These calculated values have been blurred a little, so none is exact

When Ba on Hf's site next to Ta on Hf's site in monoclinic HfO2 (P21/c) is calculated with approximate HSE06 hybrid DFT, the pair binding energy (isolated defects minus complex) for Ba_Hf^2- + Ta_Hf^+ → (Ba_Hf–Ta_Hf)^- is 0.5 eV.